Estimated by a model fitted to DFT

Task: estimate the estimated HSE06 result for Be on Ga's site next to interstitial Mn in monoclinic Ga2O3 (remark: shallow levels aren't counted).
Answer: depth of the 0/-1 level below the CBM 0.01 eV

Q: What does ML-estimated HSE06 give for substitutional P on the O site and interstitial Cu on neighbouring sites in α-quartz SiO2 (remark: shallow levels aren't counted)?
A: The +2/+1 thermodynamic level below the CBM is 6.44 eV.

Q: What does ML-estimated HSE06 give for the nearest-neighbour pair of the Zn_i defect and substitutional Mo on the Zn site in zinc-blende ZnSe (F-43m) (remark: shallow levels aren't counted)?
A: The distance of the +1/0 level below the conduction band is 0.43 eV.

Q: What does ML-predicted HSE06 hybrid DFT give for S on C's site next to interstitial vanadium (V, which isn't a vacancy) in 4H-SiC (P63mc) (remark: shallow levels aren't counted)?
A: The transition level below conduction band (+3/+2) is 2 eV.